Crystal	Space group	System	Functional	Lattice thermal conductivity at a grain size of 100 nm [W m-1 K-1]
Tl₂SnS	I4̄2d	at 300 K	ML-r2SCAN	0.50